Formula	Space group	Case	Theory	Remark	Result
amorphous Cu67Hf33 oxynitride with 40% N	-	-	ML-r2SCAN+rVV10	a learned potential made the glass	ρ 7.6 g/cc
Ba3SrNi2W6O24	#166	-	ML-HSE	-	estimated E_gap 4.9 eV
TcSi3 on amorphous Al2O3	-	-	ML-r²SCAN	a learned potential made the glass	rigid work of separation 1.3 J/m^2
SrB4S7	#194	temperature: 300	ML-r2SCAN+rVV10	-	isotropic average of the lattice thermal conductivity tensor at 300 K without isotopic disorder (phonon Boltzmann equation, r2SCAN meta-GGA) 5 W/(m·K)
Li3InSe2Cl2	#115	Li vacancy (V(Li)) diffusion, ion charge: 1, path: the easiest	ML-r2SCAN+rVV10 on a learned potential's paths	-	diffusion energy barrier 0.4 eV
amorphous HfO2 with a crystalline Mo3ZrC4 overlayer	-	-	ML-r²SCAN	a learned potential made the glass	rigid work of separation 1.6 J/m^2
HgZnTe2	#33	-	ML-r²SCAN	-	ΔE_f -0.4 eV atom⁻¹
LiY2AgTe4	#4	-	ML-r2SCAN+rVV10	-	hole effective mass m_p* 0.5 m₀
ZrMoZn	Imm2	-	ML-r²SCAN	-	Drude plasma energy ħΩ_p 4.0 eV
RbN3(100) on a SrZn2P2(0001) substrate	-	-	ML-r2SCAN+rVV10	this method failed a lab check	work of separation W_sep 0.5 J/m^2
amorphous SiO2/HfO2 with an oxide layer of 75% Ag and 25% Mo	-	-	ML-r²SCAN	a learned potential made the glass; this method failed a lab check; the HfO2 is largely crystalline	change in threshold voltage -0.86 V
amorphous Ge32Si3S65	-	-	an ML model of a learned potential	-	ρ 2.5 g/cc